Estimates, from a fitted model

# ML-estimated band gap E_g [electronvolts]; ML-estimated shear modulus [GPa]; ML-estimated compression modulus [gigapascals]; ML-estimated total thermal conductivity [W/m·K]; ML-estimated formation enthalpy [eV/atom]
Ga₀.₆In₀.₄Se = 1.4 18 32.0 1.68 -0.65
MgAgGeAuS₄ = 2.4 18 58 0.55 -0.61
Cs₂Cu₃IrF₁₂ = 2.4 14 26.3 1.18 -2.14
Ca₂NdTaO₆ = 4.5 73 143 2.09 -3.46
K₂NaEuCl₆ = 3.0 10 21.0 1.31 -2.33
TlFe₀.₈Hg₀.₂S₂ = 1.1 14 34.8 1.22 -0.46
In₂CuS₄ = 1.1 24 69 1.97 -0.64
Hg₁.₅Cd₁.₅Ho₂P₄S₁₆ = 2.6 16 34.3 0.76 -0.78
Mg3PN = 1.6 78 93 6.7 -0.90
Sb₀.₈₅Ga₁.₁₅Te₀.₀₃ = 0.64 30 54 3.86 -0.18
P₀.₂SrAs₀.₈Ag = 0.69 34 55 1.63 -0.83
Lu₄AlPS₉ (Aea2, no. 41) = 2.5 33 71 1.16 -1.77
TlSnAuS3 = 1.7 12 24.7 0.65 -0.35
Cu₂Ta₄O₁₀.₆₇S₀.₃₃ = 2.4 58 183 2.52 -2.57
Li₂NiSn₂.₇Ge₀.₃S₈ = 1.4 23 44.7 1.15 -0.73
NaCu3Te2 = 0.9 14 40.1 0.74 -0.37
SeSiCl = 3.2 7.3 12.6 2.79 -0.87
RbNbN₂ (Fd3̄m, no. 227) = 2.3 33 70 5.3 -0.90
Pb0.6Mg0.4Cl2 = 4.6 11 27.3 0.66 -1.57
Dy₂Cs₀.₃₇Cu₀.₆₃O₄ = 2.1 62 131 2.29 -3.11
B₀.₄₈₇₆In₀.₀₄₂₄Ga₀.₃₇Al₀.₁As (F4̄3m, no. 216) = 1.6 63 98 14.0 -0.17
Cu₃NbS₃.₇Se₀.₃ = 2.5 26 44.1 3.19 -0.70
NP = 2.7 59 59 48.0 -0.02
Ag₀.₈Na₁.₂O = 2.2 21 46.8 2.85 -1.03